Q: What does ML-r²SCAN give for Ca2La2GaNi5Ge5 in P-4m2?
A: The reflectance (550 nm) is 46.5 %.

Task: estimate the ML-r2SCAN+rVV10 with HSE06 band edges result for hexagonal Tl (0001) on tetragonal CuGaTe2 (103), coincidence cell 3 (remark: this method failed a lab check).
Answer: hole barrier 0.29 eV